Estimated by a model fitted to DFT

ML-predicted HSE06 gives the Al_Hf-N_i pair in monoclinic HfO2 (P21/c) (remark: shallow levels aren't counted) a transition level above valence band (0/-2) of 3.07 eV. surrogate HSE06 gives Li occupying one Al site as a nearest neighbour of C on the Al sublattice in alpha-Al2O3 a binding energy (positive if they attract) (C_Al(-1) + Li_Al(-2) → C_Al–Li_Al(-3)) of -0.25 eV. surrogate HSE06 gives the first-neighbour pair formed by one Nb atom in place of a host Si atom and Al at a site normally held by Si in low quartz (SiO2) an association energy for Al_Si(0) + Nb_Si(+1) → Al_Si–Nb_Si(+1) of 0.32 eV. estimated r2SCAN gives interstitial Se in the +2 charge state in GaN (wurtzite) an activation energy for migration of 1.19 eV. ML-estimated HSE06 predicts that the Se_Si substitutional defect in the first coordination shell of the Si-on-C substitution in 4H-SiC has a binding energy (positive if they attract) (Se_Si(0) + Si_C(0) → Se_Si–Si_C(0)) of 1.24 eV. ML-estimated HSE06 gives a nearest-neighbor pair of a fluorine interstitial and a vacancy on the oxygen site in monoclinic ZrO2 a binding energy for all-neutral constituents of 3.83 eV. surrogate HSE06 predicts that the Ag_Al-Mn_i complex in wurtzite AlN (remark: shallow levels aren't counted) has a +1/0 ionization level above the VBM of 1.76 eV. ML-estimated HSE06 predicts that Nb at a Mo site next to Nb on the Mo site in 2H-MoS2 has an equilibrium binding energy at the valence band's top of -0.53 eV. ML-r2SCAN predicts that C_i in charge state +2 in zinc-blende GaAs has a rate-limiting migration barrier of 0.96 eV. ML-predicted HSE06 gives the Ca_Ga substitutional defect adjacent to Mo occupying one Ga site in β-Ga2O3 a binding energy (Fermi level at the conduction band's bottom) of 0.06 eV. surrogate HSE06 gives the Cu_i-Na_i complex in bixbyite Y2O3 (remark: shallow levels aren't counted) a ε(+2/0) − E_V of 4.47 eV. ML-predicted r2SCAN gives H(i) in charge state -1 in In2O3 (Ia-3) (bixbyite) a kinetic barrier to long-range diffusion of 1.36 eV. ML-HSE06 predicts that a nearest-neighbor pair of yttrium in place of one tin atom and substitutional rhenium on the tin sublattice in rutile SnO2 has a binding energy in the neutral charge state of 2.91 eV. ML-predicted HSE06 predicts that Zr on Ga's site next to interstitial Co in crystalline InGaZnO4, with Ga and Zn ordered in rows has a binding energy (positive if they attract) (Fermi level at the conduction band's bottom) of -0.25 eV. ML-predicted r2SCAN predicts that interstitial Sn in charge state +2 in WS2 (P63/mmc) (bulk 2H) has a diffusion barrier of 1.46 eV. surrogate HSE06 gives one Cl atom in an interstitial position with an interstitial F atom as its nearest neighbour in c-Si a binding energy for Cl_i(+1) + F_i(-1) → Cl_i–F_i(0) of 1.34 eV.